Ga12Ge16Se39S33 glass
functional: ML-r2SCAN+D3
remark: a learned potential made the glass
formation energy: -0.27 eV/atom

amorphous Si8Te92
functional: ML-r2SCAN+D3
remark: a learned potential made the glass
formation energy: 0.10 eV/atom

71.8SiO2·28.2Ta2O5 glass
functional: ML-r2SCAN
remark: a learned potential made the glass
formation energy: -2.92 eV/atom

Ge4Sb7Te6Se83 glass
functional: ML-r2SCAN+D3
remark: a learned potential made the glass
formation energy: 0.02 eV/atom

65.3Al2O3·23.1SrO·11.6SiO2 glass
functional: ML-r2SCAN
remark: a learned potential made the glass
formation energy: -3.16 eV/atom

53Al2O3·38Ta2O5·9Sc2O3 glass
functional: ML-r2SCAN
remark: a learned potential made the glass
formation energy: -3.09 eV/atom

amorphous Si51Sc24Al16Mg9 oxide
functional: ML-r2SCAN
remark: a learned potential made the glass
formation energy: -3.13 eV/atom

Ge32As5Te22Se41 glass
functional: ML-r2SCAN+D3
remark: a learned potential made the glass
formation energy: -0.07 eV/atom

31.6Al2O3·59.2MgO·9.2TiO2 glass
functional: ML-r2SCAN
remark: a learned potential made the glass
formation energy: -3.01 eV/atom

La0.63Si0.37O1.084N0.401 glass
functional: ML-r2SCAN
remark: a learned potential made the glass
formation energy: -2.86 eV/atom

Ge14As4S82 glass
functional: ML-r2SCAN+D3
remark: a learned potential made the glass
formation energy: -0.08 eV/atom

48.8Al2O3·40SiO2·11.2Y2O3 glass
functional: ML-r2SCAN
remark: a learned potential made the glass
formation energy: -3.17 eV/atom

Si0.62Sc0.19Al0.14La0.05O1.081N0.486 glass
functional: ML-r2SCAN
remark: a learned potential made the glass
formation energy: -2.49 eV/atom

Mg0.51Si0.37Ta0.12O1.371N0.119 glass
functional: ML-r2SCAN
remark: a learned potential made the glass
formation energy: -2.77 eV/atom

Si0.51La0.27Zn0.22O1.301N0.23 glass
functional: ML-r2SCAN
remark: a learned potential made the glass
formation energy: -2.71 eV/atom

Si11As20Sb25Te44 glass
functional: ML-r2SCAN+D3
remark: a learned potential made the glass
formation energy: 0.05 eV/atom

Si31Se54S15 glass
functional: ML-r2SCAN+D3
remark: a learned potential made the glass
formation energy: -0.42 eV/atom

amorphous Si44Ba39Ta9Ti8 oxide
functional: ML-r2SCAN
remark: a learned potential made the glass
formation energy: -3.12 eV/atom

Si0.85Al0.09Ti0.06O1.039N0.61 glass
functional: ML-r2SCAN
remark: a learned potential made the glass
formation energy: -2.16 eV/atom

Ga13Si16As26Te31Se14 glass
functional: ML-r2SCAN+D3
remark: a learned potential made the glass
formation energy: -0.10 eV/atom

84.4SiO2·8.7Y2O3·4.6La2O3·2.3Sc2O3 glass
functional: ML-r2SCAN
remark: a learned potential made the glass
formation energy: -3.14 eV/atom

Ge11As10Sb17Se62 glass
functional: ML-r2SCAN+D3
remark: a learned potential made the glass
formation energy: -0.15 eV/atom

amorphous Si65Ta29Sr6 oxide
functional: ML-r2SCAN
remark: a learned potential made the glass
formation energy: -2.96 eV/atom

Sb10Te90 glass
functional: ML-r2SCAN+D3
remark: a learned potential made the glass
formation energy: 0.08 eV/atom